Estimates from a network trained on simulations for possibly hypothetical materials (not first-principles results)

Calculations on Fe6Sn2B (P-62m) with ML-DFT-r2SCAN (remark: without LO-TO splitting) yield a highest zone-center phonon frequency of 548 cm⁻¹. Calculations on KNbO₃/CaHf₀.₅Sn₀.₅O₃ on a (001) Ba₀.₅Pb₀.₅TiO₃ substrate with an ML model of a dielectric-dependent hybrid+SOC (remark: this method failed a lab check) yield a hole barrier from the first layer into the second of 0.66 eV. Calculations on BeCaSr₂C₄O₁₂ (P1̄, triclinic) with ML-DFT-HSE06 yield a predicted band gap of 7.04 eV. Calculations on Cu2P7 (C2/m) with ML-DFT-r2SCAN yield an electronic permittivity of 12.9.